Surrogate-model predictions

Q: What does ML-HSE give for Li on C's site next to Li on Si's site in 3C-SiC (F-43m) (remark: shallow levels aren't counted)?
A: The transition level ε(2+/+) measured from the VBM is 0.36 eV.

Task: estimate the estimated HSE result for an aluminum–molybdenum defect pair (Al_Ga–Mo_Ga) in monoclinic gallium oxide (remark: shallow levels aren't counted).
Answer: transition level ε(2+/+) measured from the VBM 2.04 eV

Task: estimate the ML-predicted HSE result for a manganese–tantalum defect pair (Mn_Hf–Ta_Hf) in monoclinic hafnium oxide (remark: shallow levels aren't counted).
Answer: transition level ε(+/0) measured from the VBM 1.63 eV

Q: What does estimated HSE give for Re on Ga's site next to interstitial O in wurtzite GaN (P63mc) (remark: shallow levels aren't counted)?
A: The transition level ε(0/-) measured from the VBM is 2.58 eV.

Q: What does ML-predicted HSE give for a boron–lanthanum defect pair (B_Hf–La_Hf) in monoclinic HZO (Pc) (an ordered alloy)?
A: The E_bind (positive means attraction) for neutral defects is 1.6 eV.